Estimates for ideal, clean interfaces

ML-estimated r²SCAN+rVV10 predicts that the In$_2$O$_3$ (01$\bar{1}$2) (corundum type)–Ta (110) interface (remark: this method failed a lab check: a work of adhesion's change between two substrates) has a work of separation of 3.7 J/m².
ML-estimated r²SCAN+rVV10 gives YSe (100) (Fm$\bar{3}$m) on a MgGeP$_2$ (110) (I$\bar{4}$2d) substrate (remark: this method failed a lab check: work of separation) a work of separation of 1.4 J/m².
ML-estimated r²SCAN+rVV10 predicts that LaH$_2$ (111) (Fm$\bar{3}$m) on a MnIr (112) (P4/mmm) substrate has a work of separation of 2.4 J/m².
ML-estimated r²SCAN+rVV10 gives I4/mmm NbGa3(001) on Fm-3m CaS(100) (remark: this method failed a lab check: work of separation) a work of separation of 0.7 J/m².
ML-estimated r²SCAN+rVV10 gives ScPt$_3$ (111) (Pm$\bar{3}$m) on a Ti (10$\bar{1}$1) (P6$_3$/mmc) substrate a work of separation of 4.8 J/m².
ML-estimated r²SCAN+rVV10 gives Nb$_2$AlC (0001) (P6$_3$/mmc) on a Zn (0001) (P6$_3$/mmc) substrate a work of separation of 3.5 J/m².
ML-estimated r²SCAN+rVV10 gives Fm-3m LaS(100) on Fm-3m KCl(100) (remark: this method failed a lab check: work of separation) a work of separation of 0.3 J/m².
ML-estimated r²SCAN+rVV10 gives Hf$_3$Te$_2$ (001) (I4/mmm) on a HoHg (111) (Pm$\bar{3}$m) substrate a work of separation of 1.3 J/m².
ML-estimated r²SCAN+rVV10 gives I4/mmm ZrH2(112) on Fm-3m Pt(100) a work of separation of 4.1 J/m².
ML-estimated r²SCAN+rVV10 predicts that Ir$_2$P (110) (Fm$\bar{3}$m) on a ScAl$_3$ (110) (Pm$\bar{3}$m) substrate has a work of separation of 4.3 J/m².
ML-estimated r²SCAN+rVV10 gives TaTe$_4$ (100) (P4/mcc) on a Ca$_3$SnO (110) (Pm$\bar{3}$m) substrate (remark: this method failed a lab check: work of separation) a work of separation of 1.1 J/m².
ML-estimated r²SCAN+rVV10 gives BaNb$_4$O$_6$ (001) (P4/mmm) on a Na (110) (Im$\bar{3}$m) substrate a work of separation of 1.2 J/m².
ML-estimated r²SCAN+rVV10 gives PtIn$_2$ (110) (Fm$\bar{3}$m) on an YIr$_2$ (110) (Fd$\bar{3}$m) substrate a work of separation of 2.9 J/m².
ML-estimated r²SCAN+rVV10 predicts that P63/mmc NbSe2(0001) on R-3m SrNiF6(11-20) (remark: this method failed a lab check: work of separation) has a work of separation of 0.3 J/m².
ML-estimated r²SCAN+rVV10 predicts that Ag (100) (Fm$\bar{3}$m) on a BaCu$_2$O$_2$ (001) (I4$_1$/amd) substrate (remark: this method failed a lab check: work of separation) has a work of separation of 1.1 J/m².
ML-estimated r²SCAN+rVV10 gives VN (100) (Fm$\bar{3}$m) on a Na$_3$P (0001) (P6$_3$/mmc) substrate (remark: this method failed a lab check: work of separation) a work of separation of 0.6 J/m².
ML-estimated r²SCAN+rVV10 predicts that the trigonal boria-structured B$_2$O$_3$ (01$\bar{1}$1)–Fe (110) interface (remark: this method failed a lab check: a work of adhesion's change between two substrates) has a work of separation of 0.8 J/m².
ML-estimated r²SCAN+rVV10 predicts that MoC (10$\bar{1}$0) (P$\bar{6}$m2) on a PdGa (110) (P2$_1$3) substrate has a work of separation of 2.9 J/m².
ML-estimated r²SCAN+rVV10 predicts that MnSb (10$\bar{1}$0) (P6$_3$/mmc) on a Mo$_2$B (001) (I4/mcm) substrate has a work of separation of 3.2 J/m².
ML-estimated r²SCAN+rVV10 gives R-3m As(0001) on Fm-3m LaMg3(100) a work of separation of 1.6 J/m².
ML-estimated r²SCAN+rVV10 predicts that Pm-3n Nb3Sn(100) on Fd-3m NdPt2(100) has a work of separation of 4.2 J/m².
ML-estimated r²SCAN+rVV10 predicts that TbAs (100) (Fm$\bar{3}$m) on a Ta (110) (Im$\bar{3}$m) substrate has a work of separation of 2.6 J/m².
ML-estimated r²SCAN+rVV10 gives R-3c Ga2O3(0001) on P3121 AlAsO4(0001) a work of separation of 1.8 J/m².
ML-estimated r²SCAN+rVV10 predicts that Hf (0001) (P6$_3$/mmc) on an AlAs (111)A (F$\bar{4}$3m) substrate (remark: this method failed a lab check: work of separation) has a work of separation of 2.5 J/m².
ML-estimated r²SCAN+rVV10 gives Bi$_2$Al$_4$O$_9$ (001) (Pbam) on a BiI$_3$ (01$\bar{1}$2) (R$\bar{3}$) substrate a work of separation of 0.6 J/m².
ML-estimated r²SCAN+rVV10 gives Pm-3m Ni3Si(110) on P-1 HfZrO4(001) [baddeleyite (001)] (remark: this method failed a lab check: work of separation) a work of separation of 2 J/m².
ML-estimated r²SCAN+rVV10 predicts that Ni$_2$Si (001) (Pnma) on a TiAl$_3$ (112) (I4/mmm) substrate has a work of separation of 3.6 J/m².
ML-estimated r²SCAN+rVV10 predicts that Pm-3n Nb3Ge(110) on Fm-3m Ag(111) has a work of separation of 2.6 J/m².
ML-estimated r²SCAN+rVV10 predicts that ZrSiSe (001) (P4/nmm) on a SrBi$_2$O$_4$ (100) (C2/m) substrate (remark: this method failed a lab check: work of separation) has a work of separation of 0.3 J/m².
ML-estimated r²SCAN+rVV10 gives Zr$_2$Ni (101) (I4/mcm) on a Ti (10$\bar{1}$1) (P6$_3$/mmc) substrate a work of separation of 3.8 J/m².
ML-estimated r²SCAN+rVV10 predicts that Ca$_3$VN$_3$ (100) (Cmcm) on a PrN (100) (Fm$\bar{3}$m) substrate has a work of separation of 1.1 J/m².
ML-estimated r²SCAN+rVV10 predicts that Hf$_5$Al$_3$N (10$\bar{1}$0) (P6$_3$/mcm) on an Ir (111) (Fm$\bar{3}$m) substrate has a work of separation of 5.2 J/m².